Estimates, from a fitted model

# ML-estimated static dielectric constant; ML-estimated enthalpy of formation from the elements [eV/at.]; ML-estimated band gap [eV]; ML-estimated average volume per atom [Å^3]
PbTi0.3Hf0.7O3 = 167 -2.66 3.7 13.7
PbC0.56Hf0.44O3 = 68 -2.00 3.7 13.9
ScTa3S9 = 30.3 -1.28 0.8 21
BaCS3 = 9.4 -1.13 3.7 24
Sr2LaNb9Sn6O32 = 85 -2.63 2.9 13.6
Sr2O3 = 12.1 -2.53 4.2 15.4
Er2Ir2Se7 (Fd-3m) = 16.1 -1.10 0.80 22
HfSnO4 = 15.7 -2.93 4.8 11.8
ZnCa2WO6 = 22.8 -2.72 3.6 11.7
Sr3P3BrO10 = 8.0 -3.05 6.7 14.9
Sm0.52Tb0.48VO4 = 11.6 -3.16 3.5 13.8
CsGdO2 = 15.6 -2.91 4.4 19.4
ErZr2O5 = 19.1 -3.80 4.5 12.7
Ba2Mg0.85Zn0.15WO6 = 18.9 -2.98 3.7 13.4
ScCaGaO4 = 13.9 -3.21 5.3 12.7
Na2NiH4 = 7.8 -0.22 1.9 11.3